Rough figures, taken from calculations and perturbed at random

approximate r2SCAN gives Co atom at an interstitial site in the +1 charge state in WS2 (space group P63/mmc) (bulk 2H, unpaired electrons: 2) a kinetic barrier to long-range diffusion (within the (0 0 1) plane) of 0.45 eV.

approximate r2SCAN gives interstitial Cu carrying total charge +1 in GaN (wurtzite) a diffusion barrier (within the (0 0 1) plane) of 1.13 eV.

approximate r2SCAN gives the +4 state of interstitial Ti in Y2O3 (bixbyite) (remark: r2SCAN's barrier changed by -0.51 eV from the smaller supercell to the larger, so it may not be converged in the cell's size) a diffusion barrier (in all three dimensions) of 1.8 eV.

approximate HSE06 predicts that interstitial Sb, q = +5 in SnO2 (space group P42/mnm) (rutile) (remark: In r2SCAN a form with the displaced host atom further from the guest, or the host further rearranged, lies up to 0.4 eV below the lowest compact form) has a migration energy (along [0 0 1]) of 1.96 eV.

approximate HSE06 predicts that Al-site Ge with an adjacent Al vacancy in charge state -2 in Al2O3 (space group C2/m) (θ-phase) has a migration barrier (along [0 1 0]) of 3.45 eV.

approximate r2SCAN predicts that N on interstitial sites [+1] in rock-salt MgO (unpaired electrons: 2) has a migration barrier (in all three dimensions) of 2.27 eV.

approximate r2SCAN gives migration of interstitial Sn in SiGe (space group F-43m) (ordered zinc-blende, charge +2) (remark: In r2SCAN, at the highest saddle, a mostly empty level lies below the host's valence edge, so the defect may not quite hold this charge there; At the highest saddle the closed shell isn't the lowest electronic state) a long-range migration barrier (in all three dimensions) of 1.43 eV.

approximate hybrid DFT (HSE06) predicts that migration of the vanadium interstitial in rutile TiO$_2$ (q=+5) (remark: In r2SCAN a form with the displaced host atom further from the guest, or the host further rearranged, lies up to 0.3 eV below the lowest compact form) has a ΔE$_m$ ([0 0 1] direction) of 0.52 eV.

approximate r2SCAN predicts that interstitial Ni atoms in charge state +2 in β-Ga2O3 (unpaired electrons: 2) has a hopping barrier for long-range diffusion (along [0 1 0]) of 0.58 eV.

approximate HSE06 gives Br migration by the interstitial mechanism in InGaZnO4 (space group P2/m) (ordered crystalline, charge +1) a migration barrier (along [0 1 0]) of 1.77 eV.

approximate r2SCAN predicts that Y migration by the vacancy mechanism in ZrO2 (space group P21/c) (monoclinic, on Zr's site, paired with a vacancy of Zr, charge -5) (remark: The guest and the vacancy have formal charges of one sign, so they may repel, and be kept together only by the definition) has an activation energy for migration (along [0 0 1]) of 2.8 eV.

approximate r2SCAN gives vacancy-mediated Pd diffusion in TaN (space group P-6m2) (WC-type, on Ta's site, paired with a vacancy of Ta) a migration energy (within the (0 0 1) plane) of 2.69 eV.

approximate r2SCAN gives interstitial S diffusion in GaP (space group F-43m) (zinc-blende, charge 0) a migration barrier (in all three dimensions) of 0.6 eV.

approximate HSE06 predicts that diffusing Ta interstitials [+5] in garnet Y3Al5O12 (remark: In r2SCAN a form with the displaced host atom further from the guest, or the host further rearranged, lies up to 0.5 eV below the lowest compact form) has a kinetic barrier to long-range diffusion (in all three dimensions) of 2.29 eV.

approximate r2SCAN gives Sn in interstitial configuration, q = 0 in rhombohedral LaAlO3 (remark: r2SCAN's barrier changed by -0.60 eV from the smaller supercell to the larger, so it may not be converged in the cell's size) a migration barrier (in all three dimensions) of 1.97 eV.

approximate HSE06 gives Cu on interstitial sites in charge state +1 in YF3 (space group Pnma) (orthorhombic) a hopping barrier for long-range diffusion (along [0 1 0]) of 0.95 eV.

approximate r2SCAN predicts that N_Ge bound to a nearest-neighbour Ge vacancy, q = -2 in Ge (diamond-cubic, unpaired electrons: 1) (remark: The search reached its limit of time before it had tried every likely hop, so a lower path is likelier than usual; r2SCAN's barrier changed by +0.30 eV from the smaller supercell to the larger, so it may not be converged in the cell's size; At the lowest form or the saddle a carrier is only weakly bound, and spreads over much of the supercell) has a migration barrier (in all three dimensions) of 2.51 eV.

approximate DFT-HSE06 predicts that interstitial vanadium diffusion in rhombohedral LiTaO3 (q = +2, unpaired electrons: 3) has a migration barrier for 3D percolation of 2.41 eV.

approximate HSE06 gives Ge atom at an interstitial site [0] in fluorite CaF2 a migration enthalpy (in all three dimensions) of 0.53 eV.

approximate r2SCAN gives mobile interstitial Mg in the +2 charge state in InP (zinc-blende) a migration barrier (in all three dimensions) of 0.49 eV.

approximate r2SCAN gives Co on the Cu site paired with a Cu vacancy in fcc Cu a long-range migration barrier (in all three dimensions) of 0.99 eV.

approximate r2SCAN predicts that Ag(Ir) diffusing via V(Ir) in Ir (fcc) has a migration enthalpy (in all three dimensions) of 2.62 eV.

approximate r2SCAN predicts that Sn migration by the interstitial mechanism in ZnTe (space group F-43m) (zinc-blende, charge +2) has an activation energy for migration (in all three dimensions) of 1.15 eV.

approximate HSE06 gives interstitial H with charge +1 in C (diamond-cubic) a hopping barrier for long-range diffusion (in all three dimensions) of 0.3 eV.